Machine-learning estimates, not calculations

[ML-predicted HSE06] 2H-AlN, complex of substitutional Cl on the N sublattice and a Ga_Al substitution: binding energy for all-neutral constituents = 0.67 eV
[ML-HSE06] monoclinic Ga2O3, titanium atom occupying a gallium site paired with an extra, interstitial lithium atom: complex binding energy for total charge +1 = 0.03 eV
[estimated HSE06] monoclinic HfO2, arsenic in place of one oxygen atom paired with an O_i interstitial: binding energy of the pair in charge state +3 = 4.38 eV
[ML-predicted HSE06] silicon, Sc_Si-Se_Si complex: binding energy for all-neutral constituents = 2.06 eV